Formula; Theory; Remark; Ec − EF at the interface [eV]
CuTe on AlSb(110); ML-r2SCAN with HSE06 band edges; this method failed a lab check; 1.04